NbSnIrPtSe8 (space group C2/m, #12) by ML-r2SCAN meta-GGA → electron-phonon resistivity at 300 K 104 micro-ohm cm